Estimated by a model fitted to DFT

At the ML-r2SCAN+rVV10 level, Sr2TiO4(110) covered by NbAs2(20-1) (remark: this method failed a lab check: work of separation) shows a work of separation of 1.08 J/m².